ML-r2SCAN+rVV10 gives the (0001) surface of GaSn4Sb (P63mc) a surface energy of 0.7 J m⁻².
ML-r2SCAN+rVV10 with HSE06 band edges predicts that H vacancy in CdSi4N2H4Cl2 (C2/m) (remark: further charges may be stable) has an ε(0/1-) − Ev of 2.3 eV.
ML-r2SCAN+rVV10 with HSE06 band edges predicts that a CuZn(110) contact to 1L PtS2 (remark: this method failed a lab check) has an n-type Schottky barrier height of 1.0 eV.
ML-r2SCAN gives CdGaF5 (C2/c) a hole effective mass of 4 m0.